Estimates from a network trained on simulations (not simulated directly).

We ran ML-HSE06 hybrid DFT on Nb2MoO3 (space group P4/mmm, No. 123) and found that its estimated band gap is 0.00 eV.

We ran ML-HSE06 hybrid DFT on Bi6SeO12 (space group R-3, No. 148) and found that its estimated band gap is 2.90 eV.

We ran ML-HSE06 hybrid DFT on Cd3AlF9·H2O (space group P-1, No. 2) and found that its estimated band gap is 5.54 eV.

We ran ML-DD-RSH-CAM with spin-orbit coupling on Cs2RaMgH6 (space group Fm-3m, No. 225) and found that its estimated band gap is 4.45 eV.

We ran ML-HSE06 hybrid DFT on InMo6Se8 (space group R-3, No. 148) and found that its estimated band gap is 0.00 eV.

When CuAl2N3 (space group R-3m) is calculated with ML-HSE06 hybrid DFT, the estimated band gap is 1.35 eV.

When K7P3 (space group R-3m, No. 166) is calculated with ML-HSE06 with spin-orbit coupling, the estimated band gap is 0.50 eV.

We ran ML-HSE06 hybrid DFT on Nb7Mo2O9 (space group C222_1, No. 20) and found that its estimated band gap is 0.00 eV.

When LaSm3O4S2 (space group P4mm, No. 99) is calculated with ML-HSE06 hybrid DFT (remark: 4f levels left out), the estimated band gap is 3.65 eV.

When Na2CaCu2SiO5 (space group R3, No. 146) is calculated with ML-DD-r²SCANH, the estimated band gap is 4.23 eV.

When ordered TiI1.5Cl1.5 (space group Pm, No. 6) is calculated with ML-HSE06 hybrid DFT, the estimated band gap is 2.26 eV.

We ran ML-HSE06 hybrid DFT on KAmGeSe4 (space group P-1, No. 2) and found that its estimated band gap is 1.34 eV.

When TaTl3Se3S2 (space group R-3m, No. 166) is calculated with ML-HSE06 hybrid DFT, the estimated band gap is 0.38 eV.

We ran ML-HSE06 hybrid DFT on AgRhO2 (space group P6_3/mmc, No. 194) and found that its estimated band gap is 2.19 eV.

When Cu6InO8Cl (space group Fm-3m, No. 225) is calculated with ML-HSE06 hybrid DFT, the estimated band gap is 0.00 eV.

When Li3AsPt2S6 (space group C2/m, No. 12) is calculated with ML-HSE06 hybrid DFT, the estimated band gap is 1.50 eV.

We ran ML-G0W0 with spin-orbit coupling on barite (barium sulphate) and found that its estimated band gap is 9.73 eV.

We ran ML-HSE06 hybrid DFT on Co2Se (space group Cmcm) and found that its estimated band gap is 0.00 eV.

We ran ML-HSE06 hybrid DFT on AgTi3S6 (space group P-31m, No. 162) and found that its estimated band gap is 0.00 eV.

We ran ML-HSE06 hybrid DFT on BaAl4Te7 (space group Pmn2_1, No. 31) and found that its estimated band gap is 2.34 eV.

We ran ML-DD-r²SCANH with spin-orbit coupling on GaNbMoO7 (space group Pna2_1, No. 33) and found that its estimated band gap is 4.36 eV.

When Y2NbNi3Sb3 (space group Cc, No. 9) is calculated with ML-HSE06 hybrid DFT, the estimated band gap is 0.63 eV.

We ran ML-HSE06 hybrid DFT on In7Y24SbO48 (space group P1, No. 1) and found that its estimated band gap is 3.14 eV.

When FeGa2Te6 (space group C2/m, No. 12) is calculated with ML-HSE06 hybrid DFT, the estimated band gap is 0.00 eV.

We ran ML-HSE06 hybrid DFT on Cr16H16N2O10Zn (space group P1) and found that its estimated band gap is 2.18 eV.

We ran ML-HSE06 hybrid DFT on CsCuEuS3 (space group Cmcm, No. 63) and found that its estimated band gap is 0.00 eV.

When Ba6SiP2 (space group C2/m, No. 12) is calculated with ML-HSE06 hybrid DFT, the estimated band gap is 0.00 eV.

We ran ML-HSE06 hybrid DFT on dicesium oxide (space group Pnma, No. 62) and found that its estimated band gap is 2.66 eV.

We ran ML-DD-r²SCANH with spin-orbit coupling on Rb2ZnOF2 (space group Cmc21) and found that its estimated band gap is 6.44 eV.

When KPb2InCl6 (space group R3, No. 146) is calculated with ML-HSE06+D3, the estimated band gap is 3.53 eV.

When Sr3SnBr2 (space group C2/m, No. 12) is calculated with ML-HSE06 hybrid DFT, the estimated band gap is 0.63 eV.

We ran ML-HSE06 hybrid DFT on K2U(YbO4)2 (space group P-3m1, No. 164) and found that its estimated band gap is 2.25 eV.